The (010) surface plane of Hf5 Mg2 O12 (space group P-1, #2) was studied in an ML model of the study of adsorption in HSE06 (starting from r²SCAN's structures), where its F adsorption energy (HSE06) equals 1.26 eV.
Within ML-r²SCAN with HSE06 band edges, WSi2 deposited on Ge(110) (remark: this method failed a lab check) is found to have an electron barrier height of 0.57 eV.
Within ML-r²SCAN, Ag1 Ba1 La1 S3 (space group P21/m, #11) is found to have a formation energy per atom of -1.93 eV per atom.
Within ML-r²SCAN with HSE06 band edges, FePt deposited on β-Ga2O3(001) (remark: this method failed a lab check) is found to have an electron barrier height of 0.93 eV.
Within ML-r²SCAN, Mg8 Pt1 (space group Fmmm, #69) is found to have a G-modulus of 24.6 GPa.
Within ML-r²SCAN+rVV10, amorphous Al0.48Mg0.45B0.07O1.275 (remark: a learned potential made the glass) is found to have a mass density (ρ) of 2.96 g/cm³.
Within ML-r²SCAN with HSE06 band edges, Hf5Ge3 deposited on O-terminated diamond(001) (remark: this method failed a lab check) is found to have an electron barrier height of 2.96 eV.
an amorphous P0.9Ba0.1O1.55 gate dielectric on GaN was studied in ML-r²SCAN with hybrid band edges (remark: a learned potential made the glass; this method failed a lab check), where its conduction band offset (P0.9Ba0.1O1.55 relative to GaN) equals 4.51 eV.
Ge1 Mg1 S2 (space group R-3m, #166) was studied in ML-r²SCANh, where its high-frequency relative permittivity equals 9.2.
Within ML-r²SCAN, Be1 F4 Mg1 (space group Cmcm, #63) is found to have a bulk modulus of 65 GPa.
CdSe/MgSe0.8125Te0.1875 on InAs(110) was studied in ML-HSE06 with spin–orbit coupling (remark: this method failed a lab check), where its band offset VBM(CdSe) − VBM(MgSe0.8125Te0.1875) equals 0.34 eV.
Within ML-RPBE, the (10-1) surface plane of Cr4 K2 O7 (space group P21/m, #11) is found to have a ΔE_H (RPBE) of 0.15 eV.
Be(0001) on top of wolframite-type MgWO4(010) was studied in ML-r²SCAN+rVV10 (remark: this method failed a lab check), where its ideal work of separation (W_sep) equals 0.58 J/m^2.
β-Al0.75Ga1.25O3/β-Al1.5In0.5O3 on β-Al1.25Ga0.75O3(010) was studied in an ML model of a dielectric-dependent hybrid with spin–orbit coupling (remark: this method failed a lab check), where its band offset CBM(β-Al1.5In0.5O3) − CBM(β-Al0.75Ga1.25O3) equals -0.10 eV.
Within an ML model of a learned potential, amorphous As7S81Si12 is found to have a mass density (ρ) of 1.99 g/cm³.
Within ML-r²SCAN+rVV10, the (113) surface plane of Bi1 Mg3 Ru4 (space group P4/mmm, #123) is found to have an electron work function of 4.10 eV.
Within ML-r²SCAN+U, Mo1 O6 Sr2 Th1 (space group I4/m, #87) is found to have a hole effective mass of 5.5 m_0.
Within ML-r²SCAN with HSE06 band edges, Li(Zn) in Ca1 O4 Zn3 (space group Cm, #8) (under the most favorable growth conditions for the defect) (remark: further charges may be stable) is found to have a formation energy with the Fermi level at midgap of 0.73 eV.
La(Rb) in La3 Np1 Rb3 S8 (space group R-3m, #166) (under the most favorable growth conditions for the defect) was studied in ML-r²SCAN+rVV10 with HSE06 band edges (remark: further charges may be stable), where its formation energy with the Fermi level at midgap equals 0.07 eV.
Within ML-r²SCAN, Ca2MnFe3Si2O12 (space group R3) is found to have a hole effective mass of 6.8 m_0.
Within ML-r²SCAN, ScIr3Te2 (space group P-3m1) is found to have a room-temperature resistivity of 64 μΩ·cm.
amorphous SiO2/HfO2 with an oxide layer of 50% Ac and 50% Sm was studied in ML-r²SCAN (remark: a learned potential made the glass; this method failed a lab check; the HfO2 is largely crystalline), where its change in threshold voltage equals -0.558 V.
amorphous SiAlBOxNy (Si:Al:B = 63:27:10, O:N = 62:38) was studied in ML-r²SCAN with HSE06's shift (remark: a learned potential made the glass; this method failed a lab check), where its estimated Tauc gap equals 5.38 eV.
Within ML-r²SCAN, Ag alloyed with Se (T = 550 K) is found to have a free energy of grain boundary segregation of -0.33 eV.
Within ML-r²SCAN with HSE06's shift, amorphous Ga6Se11Te83 (remark: a learned potential made the glass; this method failed a lab check) is found to have an estimated Tauc gap of 0.56 eV.
Within ML-r²SCAN+rVV10 with HSE06 band edges, I-42m Ag2ZnSnS4(103) on P42/mnm SnO2(100) is found to have a band offset VBM(Ag2ZnSnS4) − VBM(SnO2) of 2.64 eV.
Within ML-r²SCAN+rVV10, P63/mmc Zr(0001) on P21/c Ag2SiS3(001) (remark: this method failed a lab check) is found to have a separation work of 2.37 J/m^2.
Within ML-r²SCAN, the AlRe/amorphous Al2O3 interface, with 7 O/nm² at the interface (remark: a learned potential made the glass) is found to have a rigid work of separation of 2.57 J/m^2.
The (211) surface plane of Ru1 Sm3 (space group Pnma, #62) was studied in ML-PBEsol, where its electron work function equals 3.03 eV.
YSe deposited on AlN(10-10) was studied in ML-r²SCAN, where its γ_int equals 1.35 J/m^2.
Within ML-r²SCAN+rVV10, Ba2 In1 O1 Sb1 (space group P21/m, #11) is found to have a G-modulus of 19.0 GPa.
amorphous Zr0.75La0.25O1.875 was studied in ML-r²SCAN with HSE06's shift (remark: a learned potential made the glass; this method failed a lab check), where its estimated Tauc gap equals 5.17 eV.